Task: estimate the ML-r2SCAN meta-GGA result for Sn3Rh2Ir in P-3m1.
Answer: atomisation energy per atom including spin-orbit effects 4.68 eV/atom